These calculated values have been blurred a little, so none is exact

When Ta at a site normally held by Hf next to Al on the Hf sublattice in monoclinic HfO2 (space group P21/c) is calculated with approximate HSE06, the energy of the 0/-1 transition above the valence band top is 5.11 eV.